Machine-learning estimates, not calculations

[ML-predicted r2SCAN+rVV10] P63/mmc Nb2AlC(10-10) on I4/mcm W2B(101): interfacial work of separation = 3.3 J/m2